Learned estimates of DFT results for real and hypothetical materials.

ML-r2SCAN+U predicts that Co2PdO3 (Pbcm) has an estimated band gap of 0.50 eV.